# Neural-network predictions for possibly hypothetical materials (not first-principles results)

MgCd3O4 in P-43m by ML-r2SCAN meta-GGA → predicted bandgap 0.77 eV
a-Be0.6Mg0.4O0.73N0.18–Si interface by ML-r2SCAN with hybrid band edges (remark: a learned potential made the glass; this method failed a lab check) → ΔEc (Be0.6Mg0.4O0.73N0.18 relative to Si) 1.83 eV
Ga3Dy5O12 in P-4m2 by ML-r2SCAN meta-GGA → total (electronic + ionic) dielectric constant 13.1
monoclinic Zn2V2O7(021) with a hexagonal WN(10-10) overlayer by ML-r2SCAN+rVV10 (remark: this method failed a lab check) → work of separation 1.09 J/m2
Ti4Au2Os in P-1 by ML-r2SCAN+rVV10 → incompressibility 169 GPa
GaSe in P6_3/mmc, arsenic incorporated on the selenium sublattice, in the growth that favours it most by ML-r2SCAN+rVV10 with HSE06 band edges (remark: further charges may be stable) → midgap formation energy 0.47 eV
In0.375Ga0.625As0.5625Sb0.4375/Al0.6875In0.3125As heterojunction, coherently strained to (110)-oriented GaSb by ML-HSE06 + SOC (remark: this method failed a lab check) → ΔEv (In0.375Ga0.625As0.5625Sb0.4375 relative to In0.3125Al0.6875As) 0.50 eV
Ti2Zn2CaO7 in Imm2, Ti and Zn on each other's sites, charge: 0 by ML-r2SCAN meta-GGA → formation energy of a close antisite pair 0.35 eV
Mg2Rh3As in R-3m by ML-r2SCAN meta-GGA → incompressibility 152 GPa
Sc5Ru6Al in P4/nbm by ML-r2SCAN meta-GGA → heat of formation -0.54 eV atom⁻¹
In2N in P4_2/mnm by ML-DFT (PBEsol) → resistivity ρ at 300 K 22.2 μΩ cm
Fe10Ge3Si3 in P-62m, (22-41) surface plane by ML-r2SCAN meta-GGA → surface energy 1.56 J/m2